Neural-network predictions

We ran ML-r2SCAN shifted to the HSE06 gap on Os3Sn15O14 (Cm, no. 8) and found that its energy at which direct absorption first reaches 1 per micrometre is 2.41 eV.

When C10H8N6 (P2_1/c, no. 14) is calculated with ML-r2SCAN shifted to the HSE06 gap, the energy at which direct absorption first reaches 1 per micrometre is 4.11 eV.

We ran ML-r2SCAN shifted to the HSE06 gap on Na2Al2B8O23 (P-1) and found that its energy at which direct absorption first reaches 1 per micrometre is 6.16 eV.

We ran ML-r2SCAN shifted to the HSE06 gap on NaSiBO4 (P1, no. 1) and found that its energy at which direct absorption first reaches 1 per micrometre is 8.43 eV.

We ran ML-r2SCAN shifted to the HSE06 gap on CsSrSiO4H (P2_1, no. 4) and found that its energy at which direct absorption first reaches 1 per micrometre is 6.43 eV.

When MnHg2RbCl8 (P-1, no. 2) is calculated with ML-r2SCAN+U+rVV10 shifted to the HSE06 gap, the energy at which direct absorption first reaches 1 per micrometre is 2.45 eV.

When Cu3Mg3P4S16 (P-4n2, no. 118) is calculated with ML-r2SCAN shifted to the HSE06 gap, the energy at which direct absorption first reaches 1 per micrometre is 1.53 eV.

We ran ML-r2SCAN shifted to the HSE06 gap on Ga7RhP12 (R-3, no. 148) and found that its energy at which direct absorption first reaches 1 per micrometre is 1.56 eV.

We ran ML-r2SCAN shifted to the HSE06 gap on CaZrF6 (Cmme) and found that its energy at which direct absorption first reaches 1 per micrometre is 8.95 eV.

We ran ML-r2SCAN shifted to the HSE06 gap + SOC on In4La2Se9 (R3c, no. 161) and found that its energy at which direct absorption first reaches 1 per micrometre is 1.76 eV.

When Na2Ru6O13 (C2/m) is calculated with ML-r2SCAN shifted to the HSE06 gap, the energy at which direct absorption first reaches 1 per micrometre is 1.40 eV.

When Zn8Mg12Te15S5 (P4/n, no. 85) is calculated with ML-r2SCAN shifted to the HSE06 gap, the energy at which direct absorption first reaches 1 per micrometre is 2.95 eV.